Neural-network predictions (not calculations)

Sr2ZnB6O12 (P-1) / ML-DFT-r2SCAN / highest phonon frequency 1605 cm-1
Na2AgRhF8 (Cmmm) / ML-DFT-r2SCAN / highest phonon frequency 639 cm-1
Li7BiSe2 (Immm) / ML-DFT-r2SCAN / highest phonon frequency 444 cm-1
PbC2F4 (P2_1/c) / ML-r²SCAN+U / highest phonon frequency 1512 cm-1
SrCr2ReO6 (R-3) / ML-r²SCAN+U / highest phonon frequency 721 cm-1
CdBr2 (cadmium dibromide) (P4_2/mnm) / ML-DFT-r2SCAN / highest phonon frequency 185 cm-1
Na3Ag3As2O8 (P6_3) / ML-DFT-r2SCAN / highest phonon frequency 862 cm-1
Ir2As (P4/nmm) / ML-DFT-r2SCAN / highest phonon frequency 273 cm-1
BiHf2O2Br7 (Pmmn) / ML-r²SCAN+U+rVV10 / highest phonon frequency 718 cm-1
CaCd3As8O24 (P-31m) / ML-DFT-r2SCAN / highest phonon frequency 836 cm-1
YIrAs (P6_3/mmc) / ML-DFT-r2SCAN / highest phonon frequency 238 cm-1
SrHgTi2O6 (Pmc2_1) / ML-DFT-r2SCAN / highest phonon frequency 835 cm-1
Cs2LiMn(CN)6 (P21/c) / ML-DFT-r2SCAN / highest phonon frequency 2235 cm-1
BaNi2P4 (Fddd) / ML-DFT-r2SCAN / highest phonon frequency 429 cm-1
Cs3Hg2SnBi (P4/mbm) / ML-DFT-r2SCAN / highest phonon frequency 163 cm-1
gillespite-type BaCrSi4O10 / ML-r²SCAN+U / highest phonon frequency 1276 cm-1